ML estimates (not simulated directly):

| Compound | Symmetry | System | Method | Remark | Result |
|---|---|---|---|---|---|
| La-Th-Ti-Al compound LaThTiAl<sub>3</sub> | I4<sub>1</sub>md | - | ML-r2SCAN | - | absorptive part of the interband relative permittivity at 1 eV 43 |
| Mg<sub>3</sub>In<sub>2</sub>(PO<sub>4</sub>)<sub>4</sub> | P2<sub>1</sub>/c | - | ML-HSE06 | - | n<sub>max</sub> − n<sub>min</sub> 0.03 |
| Ca<sub>2</sub>ZnN<sub>2</sub> (calcium zinc nitride) | I4/mmm | - | ML-HSE06 | - | electronic polarizability α<sub>e</sub> 11 Å³ per formula unit |
| GeAlO<sub>2</sub>(OH) | Cmc2<sub>1</sub> | - | ML-r2SCAN+U | - | estimated dE_g/d ln V -1.7 eV |
| Pt-Zn-Sn compound PtZn<sub>2</sub>Sn | P6<sub>3</sub>/mmc | - | ML-r2SCAN | - | 12 component of the elastic stiffness tensor in Voigt notation 124 GPa |
| KAlPH | P6<sub>3</sub>mc | - | ML-r2SCAN | - | m<sub>h</sub>* (DOS) 3.5 m_0 |
| Zn-In-Mo-Pt compound Zn<sub>9</sub>In<sub>4</sub>Mo<sub>7</sub>Pt<sub>6</sub> | C2/m | - | ML-r2SCAN | - | absorptive part of the interband relative permittivity at 2 eV 28 |
| Ba<sub>2</sub>Na<sub>3</sub>Sr<sub>3</sub>S<sub>3</sub>Cl<sub>3</sub>F<sub>16</sub> | P1 | temperature: 300 K | ML-r2SCAN | - | specific-heat-weighted anharmonic phonon linewidth in percent of frequency 6.6 |
| Hf-Cu compound HfCu<sub>2</sub> | Cmcm | (021)-oriented surface | ML-r2SCAN | - | mean of the two principal surface stresses (tension positive) 2.0 N/m |
| Sc<sub>2</sub>AgSi<sub>2</sub> (scandium silver silicide) | C2/m | - | ML-r2SCAN | - | lightness (L*) 75 |
| Rb<sub>11</sub>BeS<sub>3</sub>O<sub>9</sub>F<sub>13</sub> | P-42<sub>1</sub>m | - | ML-r2SCAN shifted to the HSE06 gap | - | zero-frequency electronic refractive index 1.46 |
| Mg(0001)/LiNbO<sub>3</sub>(11−20) (lithium niobate structure) interface | - | - | ML-r2SCAN+rVV10 | this method failed a lab check | Young–Dupré contact angle 40 deg |
| SrSeO<sub>4</sub> | Cmce | - | ML-r2SCAN | - | electron polaron binding energy 142 meV |
| Ba2Au2Al | I41/a | - | ML-r2SCAN | - | absorptive part of the interband relative permittivity at 0.75 eV 44 |
| MgAlF<sub>5</sub> (magnesium aluminum fluoride) | Immm | neutral point defect v<sub>F</sub>, in the fluorine-rich limit | ML-r2SCAN | - | formation energy before geometry optimization 7 eV |
| K2HfO2Br4 | I4/mmm | - | ML-r2SCAN+SOC | - | linear-in-k valence-band spin-splitting parameter 0.000 eV Å |
| K<sub>3</sub>VOS<sub>3</sub> | Cmc2<sub>1</sub> | temperature: 300 K | ML-r2SCAN | - | polycrystalline lattice thermal conductivity (100 nm grain size) 0.7 W/mK |
| YCu<sub>3</sub>(OH)<sub>6</sub>Br<sub>3</sub> | P-3m1 | - | ML-r2SCAN | - | m<sub>h</sub>* (DOS) 7 m_0 |
| ordered Zr<sub>0.0625</sub>Ti<sub>0.9375</sub>O<sub>2</sub> | C2 | - | ML-HSE06 | - | sub-gap reflectivity R 0.16 |
| BiCaTeRu<sub>6</sub> | P-31c | - | ML-r2SCAN | - | position of the reflectivity dip 514 nm |
| Y3Ir2PdZn3 | P-62m | - | ML-r2SCAN | - | absorptive part of the interband relative permittivity at 2 eV 18 |
| C<sub>17</sub>H<sub>13</sub>I<sub>2</sub>NO<sub>4</sub> | P-1 | - | ML-r2SCAN+SOC | - | spin-splitting parameter α of the conduction band 0.000 eV Å |
| LiMgN (lithium magnesium nitride) | P2<sub>1</sub>/c | temperature: 300 K | ML-r2SCAN | - | κ<sub>L</sub> 11 W/mK |
| Ru<sub>3</sub>Ge (ruthenium germanide) | Imma | - | ML-r2SCAN | - | reflectivity (650 nm) 65 % |
| CaRu<sub>4</sub>B<sub>4</sub> (calcium ruthenium boride) | P4<sub>2</sub>/n | - | ML-r2SCAN | - | absorptive part of the interband relative permittivity at 1 eV 23 |
| Sc-Co-Ru compound Sc<sub>6</sub>CoRu<sub>5</sub> | Immm | - | ML-r2SCAN | - | Fermi-level spin polarization magnitude 0 % |
| Zr-Rh-Cu-Al compound Zr<sub>3</sub>RhCu<sub>2</sub>Al<sub>3</sub> | P-62m | - | ML-r2SCAN | - | 12 component of the elastic stiffness tensor in Voigt notation 85 GPa |
| Nb<sub>14</sub>Zn<sub>2</sub>Cr<sub>2</sub>Ge (niobium zinc chromium germanide) | C2/m | - | ML-r2SCAN | - | energy of cohesion 5.5 eV per atom |
| Ba<sub>5</sub>In<sub>4</sub>Te<sub>4</sub>S<sub>7</sub> | Imm2 | - | ML-r2SCAN+rVV10 | - | 33 component of the elastic stiffness tensor in Voigt notation 55 GPa |
| BaLaV<sub>2</sub>O<sub>6</sub> (barium lanthanum vanadium oxide) | I-4m2 | - | ML-r2SCAN+U shifted to the HSE06 gap | - | V-number 10 |
| AlCdAsP<sub>2</sub> | R3 | temperature: 300 K | ML-r2SCAN | - | κ<sub>L</sub> 5 W/mK |
| Al<sub>2</sub>ZnSi<sub>2</sub>Ir<sub>3</sub> | I-4 | - | ML-r2SCAN | - | reflectivity (450 nm) 41 % |